Machine-learning estimates, not calculations

polar orthorhombic HfO2, Cr(i) diffusion, doubly positive by estimated r²SCAN → migration barrier 2.72 eV
zinc-blende SiGe in F-43m, B on Ge's site next to interstitial Mn, an ordered alloy by ML-HSE → binding energy (positive if they attract) (between neutral defects) 1.35 eV
monoclinic HfZrO4 in Pc, monoclinic, complex of a Cu-for-Hf substitution and a Sc-for-Hf substitution (Cu(Hf)–Sc(Hf)), long-range-ordered alloy by ML-HSE (remark: shallow levels aren't counted) → transition level above valence band (0/-1) 1.03 eV
wurtzite GaN, Co(i) diffusion, net charge 0 by ML-r²SCAN → migration barrier 0.67 eV
2H-WSe2 in P6_3/mmc, hexagonal, complex of a Sn-for-W substitution and a Ni interstitial (Sn(W)–Ni(i)) by ML-HSE → binding energy (positive if they attract) (Fermi level at the valence band's top) 0.33 eV
B4 ZnO, complex of a Mg-for-Zn substitution and a Mn-for-Zn substitution (Mg(Zn)–Mn(Zn)) by ML-HSE → binding energy (positive if they attract) (between neutral defects) 0.02 eV
cuprite Cu2O, C(i) diffusion, net charge +4 by estimated r²SCAN → migration barrier 1.17 eV
cubic Y2O3 in Ia-3, N on O's site next to Zn on Y's site by estimated HSE → binding energy (positive if they attract) (N_O(0) + Zn_Y(-1) → N_O–Zn_Y(-1)) 0.66 eV